Estimates from a network trained on simulations for real and hypothetical materials (not simulated directly)

Pt(111) on a MoSi-ended Mo3Si(001) substrate by ML-r2SCAN+rVV10 (remark: this method failed a lab check) -> work of separation W_sep 4.7 J m-2
TiN(001) on a CeO2(111) substrate by ML-r2SCAN+rVV10 (remark: this method failed a lab check) -> work of separation W_sep 1.6 J m-2
NiAl(110) on a WO3(010) substrate by ML-r2SCAN+rVV10 (remark: this method failed a lab check) -> work of separation W_sep 0.9 J m-2
Pb(001) on a corundum-type In2O3(01−12) substrate by ML-r2SCAN+rVV10 (remark: this method failed a lab check) -> work of separation W_sep 1.0 J m-2